Estimated by a model fitted to DFT

Q: What does ML-predicted r2SCAN give for the -3 state of the interstitial B atom in HfO2 [Pca21] (polar orthorhombic)?
A: The diffusion barrier is 1.48 eV.